At the ML-r2SCAN+rVV10 with HSE06 band edges level, hexagonal copper(I) iodide (10-10) contacted by ruthenium dioxide (100) (remark: this method failed a lab check) shows an n-type Schottky barrier of 2.1 eV.

At the ML-r²SCAN level, CoGa on amorphous HfO2 with 4.5 O/nm² between them (remark: a learned potential made the glass) shows a work of separation W_sep without relaxation of 2.5 J/m2.

At the ML-r²SCAN level, CaRhZr2 in P21/m shows a plasma frequency of 2.5 eV.

At the ML-HSE06 + SOC level, Zn0.3125Cd0.6875S0.4375Te0.5625/Ge0.59375Si0.40625 on GaAs(001) (remark: this method failed a lab check) shows a conduction band offset E_c(Si0.40625Ge0.59375) − E_c(Zn0.3125Cd0.6875S0.4375Te0.5625) of 0.0 eV.